README: all listed values are machine-learned estimates of what the stated method would give and should not be cited as calculations or measurements. Some random noise has been added.

The estimated r2SCAN+rVV10 data give the relaxed separation work (lower of the values for leaving the impurity on the film or on the substrate) for zinc oxide (10-10) coated with rhenium(0001), with 9.9 atoms/nm² of Cl at the boundary (remark: this method failed a lab check: a work of adhesion's change between two substrates) as about 0.5 J m⁻².
For an interface holding 4.4e14 atoms/cm² of C between indium(101) and pentatitanium trisilicide (10-10) (remark: not checked against measurements), estimated DFT (r2SCAN) gives the work of separation after relaxation as 0.6 J m⁻².
Within the estimated r2SCAN+rVV10 approximation, the interfacial work of separation (both surfaces relaxed, impurity retained by the one that binds it more strongly) for the chromium(110)/tantalum carbide (110) interface with 2.4 Cl atoms per square nanometre (remark: this method has passed no lab check, and failed one on pairs that react) takes the value about 3.03 J m⁻².
If estimated r2SCAN+rVV10 is used for the bismuth(0001)/Ti-terminated titanium diboride (0001) boundary decorated with C at a coverage of 2.14 ML (remark: this method has passed no lab check, and failed one on pairs that react), the resulting relaxed work of separation (impurity left on the energetically preferred surface) is 0.74 J m⁻².
For reference, the estimated DFT (r2SCAN) work of separation (relaxed, with the impurity staying on whichever surface gives the lower energy) for the aluminum(111)/tetragonal zirconia-structured hafnium oxide (101) interface with a sheet density of 8.9e14 H atoms per cm² (remark: not checked against measurements) is about 0.9 J m⁻².
Evaluating the relaxed interfacial work of separation for aluminum fluoride (01-12) covered first with B at 7.3 atoms per nm² and then with tantalum(110) (remark: this method failed a lab check: a work of adhesion's change between two substrates) with estimated r2SCAN+rVV10 gives about 0.87 J m⁻².
Within estimated r2SCAN+rVV10, the interfacial work of separation (both surfaces relaxed, impurity retained by the one that binds it more strongly) for the interface between chromium(110) and vanadium carbide (110) containing 2.8e14 atoms/cm² of Ti (remark: this method has passed no lab check, and failed one on pairs that react) comes to 3.47 J m⁻².
The short answer is that the estimated r2SCAN+rVV10 impurity-modified work of separation for a film of AgMg(110) on baddeleyite-structured zirconia(111) with a sheet density of 3.4e14 S atoms per cm² at the interface (remark: this method failed a lab check: a work of adhesion's change between two substrates) is 1.07 J m⁻².
Question: For lanthanum aluminate (10-14) coated with silver(111), with O at 0.82 monolayer coverage at the boundary (remark: not checked against measurements), what is the interfacial work of separation in estimated DFT (r2SCAN)? Answer: 1.0 J m⁻².
With estimated r2SCAN+rVV10, the work of separation (relaxed separated slabs minus the joined interface, per unit area, with the impurity on its preferred side) for the aluminum(111)-on-tantalum monoboride (111) interface carrying S at 0.17 monolayer coverage (remark: this method has passed no lab check, and failed one on pairs that react) is 2.0 J m⁻².
Evaluating the relaxed separation energy per unit area for PtCoO2(01-12) covered first with F at 8.3 atoms per nm² and then with Al3Sc(111) (remark: not checked against measurements) with estimated DFT (r2SCAN) gives about 1.1 J m⁻².
The relaxed separation energy per unit area that estimated DFT (r2SCAN) assigns to an overlayer of lanthanum(111) on tantalum monoboride (111) with Cl at a dose of 8.8e14 cm^-2 at the buried interface (remark: not checked against measurements) is 0.87 J m⁻².
